compound  symmetry  method  N(E$_F$) [per eV per atom]
CoPd$_6$Pt  Pmmm  ML-DFT (r2SCAN)  1.0
PuCo$_4$Al$_8$  I4/mmm  ML-DFT (r2SCAN)  0.52
ScInIrPt  F-43m  ML-DFT (r2SCAN)  0.52
RhNi12Ge3  P4/mmm  ML-DFT (r2SCAN)  0.8